* ZnMg2CaSe2O2 in No. 8, Mg and Zn on each other's sites, charge: 0: ML-r²SCAN+rVV10 defect formation energy E_form of a closely spaced antisite pair 0.18 eV
* Ag6GeF4(SF4) in I41/amd, Ag and Ge on each other's sites, charge: 0: ML-r²SCAN defect formation energy E_form of a closely spaced antisite pair 4.00 eV
* Ca4As2O in P4/m, Ca and As on each other's sites, charge: 0: ML-r²SCAN+rVV10 defect formation energy E_form of a closely spaced antisite pair 7.43 eV
* YLuO3 in Pnma, Y and Lu on each other's sites, charge: 0: ML-r²SCAN defect formation energy E_form of a closely spaced antisite pair 0.36 eV
* barium scandium oxide Ba3Sc2O6 in No. 139, Ba and Sc on each other's sites, charge: 0: ML-r²SCAN defect formation energy E_form of a closely spaced antisite pair 3.03 eV
* GdPdO3 in Pnma, Gd and Pd on each other's sites, charge: 0: ML-r²SCAN+U defect formation energy E_form of a closely spaced antisite pair 2.09 eV
* AgCu2TaTe2S2 in P222, Ta and Cu on each other's sites, charge: 0: ML-r²SCAN+rVV10 defect formation energy E_form of a closely spaced antisite pair 3.87 eV
* Ag2PtPS4 in I-4, Ag and Pt on each other's sites, charge: 0: ML-r²SCAN defect formation energy E_form of a closely spaced antisite pair 0.32 eV